Formula & Symmetry & System & Method & Remark & Result \\
\hline
InSc$_{2}$Se (0001) surface & R-3m & - & an ML model of the study of adsorption in HSE06 (starting from r²SCAN's structures) & - & adsorption energy of H by HSE06 -1.19 eV \\
Ni$_{3}$ZnMgO$_{8}$ & R-3m & - & ML-r²SCAN+U & without LO-TO splitting & top optical phonon 685 cm-1 \\
Ni$_{2}$TlCs$_{3}$Te$_{4}$ & Cmcm & - & ML-DFT-HSE06 & - & predicted band gap 1.46 eV \\
film of TlSbTe$_{2}$ (10-14) (R-3m) on ZnGa$_{2}$Te$_{4}$ (100) (I-4) & - & - & ML-r²SCAN+rVV10 & this method failed a lab check & work of separation 0.28 J/m² \\
PtCoO$_{2}$ (0001) (R-3m) contact on CaMg$_{2}$As$_{2}$ (10-11) (P-3m1) & - & - & ML-r²SCAN+rVV10 with HSE06 band edges & this method failed a lab check & electron barrier 0.46 eV \\
AlScZn$_{2}$Se$_{5}$ & R3m & - & ML-DFT-HSE06 & - & predicted band gap 1.40 eV \\
ordered AlSb$_{0.5}$As$_{0.5}$ & I-42d & - & ML-r²SCAN+rVV10 & without LO-TO splitting & top optical phonon 366 cm-1 \\
Zn (0001)–RhSi (001) interface & - & - & ML-r²SCAN+rVV10 & this method failed a lab check & work of separation 1.77 J/m² \\
LiAlGe2Se4 & P21/c & neutral Se vacancy, Se-rich & ML-DFT-r2SCAN & - & defect formation energy 2.65 eV \\
FrYI4 & C2/c & - & ML-r²SCAN+rVV10 & - & energy of formation -1.67 eV/atom \\
AuZr$_{3}$N & Imma & - & ML-DFT-r2SCAN & - & predicted band gap 0.00 eV \\
Au$_{2}$O$_{7}$Te$_{2}$ & C2/c & - & ML-DFT-r2SCAN & - & hole mass 3.8 m_e \\